These calculated values have been blurred a little, so none is exact

He migration by the interstitial mechanism in GeO2 [P3121] (α-quartz, charge 0) was studied in approximate DFT-r2SCAN, where its ΔE$_m$ ([0 0 1] direction) equals 0.09 eV.
The tin–vacancy pair moving on the boron sublattice in zinc-blende boron monoarsenide (-2 charge state) was studied in approximate DFT-HSE06 (remark: The r2SCAN search in 216 sites also met a path whose top is at only about 3.6 eV), where its 3D migration barrier equals 3.55 eV.
Within approximate DFT-HSE06, N migration by the vacancy mechanism in Al2O3 [R-3c] (corundum, on O's site, paired with a vacancy of O, charge -1) (remark: At the highest saddle the closed shell isn't the lowest electronic state) is found to have a 3D migration barrier of 4.95 eV.
Within approximate DFT-HSE06, ruthenium hopping between interstitial positions in anatase titania (+2 charge state) is found to have a 3D migration barrier of 1.38 eV.